{"formula": "ML ZrS3/Ru(0001) interface", "xc": "ML-r2SCAN+rVV10 with HSE06 band edges", "remark": "this method failed a lab check", "Φ_Bn [eV]": 0.2}
{"formula": "ML PdS2/Fe(110) interface", "xc": "ML-r2SCAN+rVV10 with HSE06 band edges", "remark": "this method failed a lab check", "Φ_Bn [eV]": 0.9}
{"formula": "ML BiOI/VN(100) interface", "xc": "ML-r2SCAN+rVV10 with HSE06 band edges", "remark": "this method failed a lab check", "Φ_Bn [eV]": -0.5}
{"formula": "ML BiOI/NbN(100) interface", "xc": "ML-r2SCAN+rVV10 with HSE06 band edges", "remark": "this method failed a lab check", "Φ_Bn [eV]": -0.8}
{"formula": "ML Bi2Se3/Zn(10-10) interface", "xc": "ML-r2SCAN+rVV10 with HSE06 band edges", "remark": "this method failed a lab check", "Φ_Bn [eV]": -0.8}
{"formula": "ML BiOBr/IrTe2 interface", "xc": "ML-r2SCAN+rVV10 with HSE06 band edges", "remark": "this method failed a lab check", "Φ_Bn [eV]": 0.2}
{"formula": "ML WSSe (Se side down)/Tl(0001) interface", "xc": "ML-r2SCAN+rVV10 with HSE06 band edges", "remark": "this method failed a lab check", "Φ_Bn [eV]": 0.5}
{"formula": "ML PtS2/Pd(100) interface", "xc": "ML-r2SCAN+rVV10 with HSE06 band edges", "remark": "this method failed a lab check", "Φ_Bn [eV]": 1.2}
{"formula": "monolayer PdS2 on ZrN(100)", "xc": "ML-r2SCAN+rVV10 with HSE06 band edges", "remark": "this method failed a lab check", "Φ_Bn [eV]": 0.9}
{"formula": "ML BiOCl/Ti2CCl2 interface", "xc": "ML-r2SCAN+rVV10 with HSE06 band edges", "remark": "this method failed a lab check", "Φ_Bn [eV]": 0.0}
{"formula": "ML MoSi2N4/Td-MoTe2 interface", "xc": "ML-r2SCAN+rVV10 with HSE06 band edges", "remark": "this method failed a lab check", "Φ_Bn [eV]": 1.0}
{"formula": "ML α-In2Se3 (tetrahedral In down)/Ag(100) interface", "xc": "ML-r2SCAN+rVV10 with HSE06 band edges", "remark": "this method failed a lab check", "Φ_Bn [eV]": 0.1}
{"formula": "ML BiOCl/graphite interface", "xc": "ML-r2SCAN+rVV10 with HSE06 band edges", "remark": "this method failed a lab check", "Φ_Bn [eV]": 0.0}
{"formula": "ML SnO/ZrC(100) interface", "xc": "ML-r2SCAN+rVV10 with HSE06 band edges", "remark": "this method failed a lab check", "Φ_Bn [eV]": 1.8}
{"formula": "ML PdS2/Ir(100) interface", "xc": "ML-r2SCAN+rVV10 with HSE06 band edges", "remark": "this method failed a lab check", "Φ_Bn [eV]": 0.7}
{"formula": "monolayer ZrSe3 on Zn(10-10)", "xc": "ML-r2SCAN+rVV10 with HSE06 band edges", "remark": "this method failed a lab check", "Φ_Bn [eV]": 0.4}
{"formula": "monolayer MoS2 on TiN(110)", "xc": "ML-r2SCAN+rVV10 with HSE06 band edges", "remark": "this method failed a lab check", "Φ_Bn [eV]": 0.3}
{"formula": "monolayer phosphorene on TaN(100)", "xc": "ML-r2SCAN+rVV10 with HSE06 band edges", "remark": "this method failed a lab check", "Φ_Bn [eV]": 0.4}
{"formula": "ML phosphorene/WSi2(110) interface", "xc": "ML-r2SCAN+rVV10 with HSE06 band edges", "remark": "this method failed a lab check", "Φ_Bn [eV]": 0.5}
{"formula": "ML PbI2/Fe(110) interface", "xc": "ML-r2SCAN+rVV10 with HSE06 band edges", "remark": "this method failed a lab check", "Φ_Bn [eV]": 0.7}
{"formula": "ML BiOI/IrO2(110) interface", "xc": "ML-r2SCAN+rVV10 with HSE06 band edges", "remark": "this method failed a lab check", "Φ_Bn [eV]": 0.0}
{"formula": "ML WSe2/Hf(0001) interface", "xc": "ML-r2SCAN+rVV10 with HSE06 band edges", "remark": "this method failed a lab check", "Φ_Bn [eV]": 0.7}
{"formula": "ML α-In2Se3 (octahedral In down)/NbN(100) interface", "xc": "ML-r2SCAN+rVV10 with HSE06 band edges", "remark": "this method failed a lab check", "Φ_Bn [eV]": -0.4}
{"formula": "monolayer HfSe2 on Pd(111)", "xc": "ML-r2SCAN+rVV10 with HSE06 band edges", "remark": "this method failed a lab check", "Φ_Bn [eV]": 0.4}